# Neural-network predictions for known or invented materials (not calculations)

With ML-HSE, we obtain for calcium yttrium aluminate (I4mm) an ε_inf of 3.6. Calculations on SrLaLiTe3 (Cmcm) with ML-r2SCAN+rVV10 and PBEsol+U yield an ε_inf of 7.2.